Estimates, from a fitted model

Columns: ML-estimated volume per atom [Å³/atom]; ML-estimated thermal conductivity [W m⁻¹ K⁻¹]
TiC₄N₈H₁₄S₂F₆ | 10.43, 1.5
Cs2BeSi3S8 | 25.8, 1.1
Hf3O5 | 12.06, 8
Cs3Nd0.2Y0.8P2O8 | 18.04, 1.1
V₂CoAgO₇ | 12.51, 1.7
BaEuSb₃ | 33.8, 0.9
H₈AuC₅N₂F₃ | 10.33, 1.5